None of the values below was calculated or measured; each is a machine-learned estimate of what the named method would yield. Some random noise has been added.

The short answer is that the estimated DFT-HSE06 binding energy (positive if they attract) (between neutral defects) for a F interstitial paired with Mo incorporated on the Sn sublattice in cassiterite (SnO2) is 2.29 eV.
System: Sb on O's site next to interstitial Nb in α-quartz SiO2 (P3221); functional: estimated DFT-HSE06; binding energy (positive if they attract) (between neutral defects): about 4.4 eV.
Next is a pair made of Ag at an interstitial site and Mn at an interstitial site in ordered Hf0.5Zr0.5O2 (Pc, atomically ordered alloy), where estimated DFT-HSE06 puts the E_bind (neutral defects, positive if bound) at 0.6 eV.
For the vacancy-F pair (V_S–F_S) in cubic zinc sulfide, the binding energy Eb for neutral defects (energy released on pairing) expected from estimated DFT-HSE06 is about 0.78 eV.
As for the nearest-neighbour pair of an added Na atom on top of the layer and one Ni atom adsorbed on the sheet in MoTe₂ monolayer, the pair stabilization energy (energy saved by combining two neutral defects into a neutral complex) with estimated DFT-HSE06 comes out at 1.6 eV.
Estimated DFT-HSE06 predicts the binding energy (positive = bound) for neutral pair from neutral constituents for an Al atom occupying a W lattice site paired with a Sb atom occupying a W lattice site in 2H-tungsten diselenide (#194) to be about 0.6 eV.
In this work, the binding energy (positive if they attract) (between neutral defects) for Zn-site B neighboring Zn-site Sr in zinc selenide (ZnSe) at the estimated DFT-HSE06 level is about 0.9 eV.
In this work, the binding energy Eb for neutral pair from neutral constituents (> 0 is attractive) for F on C's site next to Mn on Si's site in 3C-SiC (F-43m) at the estimated DFT-HSE06 level is 2.3 eV.
